Surrogate-model predictions

La2BiO2(101) (I4/mmm) with a Ta5Si3(211) (I4/mcm) overlayer by ML-r²SCAN+rVV10 => separation work 2 J m⁻²
TaNi2(110) (I4/mmm) with a TiSi2(111) (Fddd) overlayer by ML-r²SCAN+rVV10 => separation work 3.8 J m⁻²
Pt(001) on VB(111) (CrB structure) by ML-r²SCAN+rVV10 (remark: this method has passed no lab check, and failed one on pairs that react) => ideal work of separation (W_sep) 4.9 J m⁻²
Zr(10-11) (P6_3/mmc) with a TaSb2(001) (C2/m) overlayer by ML-r²SCAN+rVV10 => separation work 3.3 J m⁻²
Pm-3m YB6(111) on Im-3m Na(100) by ML-r²SCAN+rVV10 => separation work 0.8 J m⁻²
I4/mcm Fe2B(001) on P63/mmc Ti2AlC(0001) by ML-r²SCAN+rVV10 => separation work 5 J m⁻²
ScPt(110) (Pm-3m) with a WTe2(001) (Pmn2_1) overlayer by ML-r²SCAN+rVV10 => separation work 1.2 J m⁻²
CaZrO3(100) (Pnma) with a WC(10-11) (P-6m2) overlayer by ML-r²SCAN+rVV10 (remark: this method failed a lab check: work of separation) => separation work 2.1 J m⁻²